| compound | symmetry | system | method | result |
|---|---|---|---|---|
| triclinic C9H12N2O3S | P-1, no. 2 | - | ML-r²SCAN+rVV10 | conduction-band effective mass 6.8 m_e |
| tetragonal Co10Si12Ni3P8Pt2 | I41/a, no. 88 | - | ML-DFT (r2SCAN) | shear modulus 96 GPa |
| La4Ge3Te3S9 | R3c | at 300 K | ML-DFT (r2SCAN) | lattice thermal conductivity without isotope scattering 0.58 W m-1 K-1 |
| Cu alloyed with P (T = 900 K) | - | - | ML-DFT (r2SCAN) | grain boundary segregation free energy -0.83 eV |